Estimates from a network trained on simulations for known or invented materials (not calculations)

compound & space group & functional & predicted band gap [eV] \\
\hline
Pd13Mo2Ni3Al2Ta18Mg2 & P3c1 & ML-r²SCAN & 0.00 \\
ScZnNiAsO6 & P21/m & ML-r2SCAN+U & 3.06 \\